Learned estimates of DFT results for materials that may not exist.

Formula, Space group, Theory, Debye temperature (ΘD) [K]
Ti5AlSb3, Pnma, ML-r²SCAN, 395
orthorhombic GaRhSr, Cmm2, ML-r²SCAN, 238